Properties predicted by machine learning.

With ML-r²SCAN, we obtain for the W3Hf–a-HfO2 interface (remark: a learned potential made the glass; this method failed a lab check) a metal gate effective work function of 3.7 eV.
With ML-r²SCAN, we obtain for the crystalline VN–a-HfO2 interface (remark: a learned potential made the glass; this method failed a lab check) a metal gate effective work function of 4.1 eV.
With ML-r²SCAN, we obtain for the Nb3Sr–a-ZrO2 interface (remark: a learned potential made the glass; this method failed a lab check) a metal gate effective work function of 3.5 eV.
Calculations on the crystalline NbLuC2–a-ZrO2 interface with ML-r²SCAN (remark: a learned potential made the glass; this method failed a lab check) yield a metal gate effective work function of 4.2 eV.